These calculated values have been blurred a little, so none is exact.

The work of separation for the FeCo(110)/NiSb(0001) interface, according to approximate r²SCAN+rVV10, is 3.57 J m-2.
Within the approximate r2SCAN meta-GGA approximation, the grain-boundary segregation free energy ΔG_seg for a solid solution of manganese in silver at a temperature of 450 K takes the value about 0.06 eV.
In the approximate HSE06 hybrid DFT description of the C–C complex (CO–CO) in alpha-Al2O3 (remark: a level of C_O–C_O may be missing), the ε(+1/+2) − Ev is about 3.19 eV.
The approximate HSE06 hybrid DFT number for the E(impurity at interface) − E(impurity in bulk Ge) of Se substituting for Ge or Si at the Ge/Si(001) heterointerface (2D concentration of 1.69×10¹⁴ atoms per cm²) is about -0.12 eV.
For a system consisting of the Mg–F complex (MgZn–FO) in ZnGaInO4 (#10, alloy in an ordered configuration), the approximate r2SCAN meta-GGA lowest obtained energy ΔE_min at 4.95 Å defect spacing and charge +1, measured from the closest-pair configuration is 0.18 eV.
If you need the 3D migration energy barrier Em for migration of the Ar interstitial in GaP (neutral charge state), approximate r2SCAN meta-GGA gives 0.8 eV.
For reference, the approximate HSE06 hybrid DFT 3D migration energy barrier Em for diffusion of C-site Si via C vacancies in diamond-cubic C (2- charge state) is about 8.25 eV.
The ε(−2/−1) − Ev that approximate PBE0 assigns to Ge on Si's site next to Mg on Si's site in α-quartz SiO2 (P3221) is 3.34 eV.
The short answer is that the approximate r2SCAN meta-GGA activation barrier for 3D migration (upper bound) for migration of the W interstitial in GaN (3+ charge state, unpaired electrons: 1) is 1.55 eV.
This section concerns the Sn–N complex (SnC–NC) in cubic diamond (C), whose Eb for Fermi level at the conduction band minimum (positive means attraction) in approximate HSE06 hybrid DFT is about 2.3 eV.
When the W–Ba complex (WHf–BaHf) in monoclinic HfO2 (#14) is treated with approximate PBE0, the ε(0/+1) − Ev is about 1.38 eV.
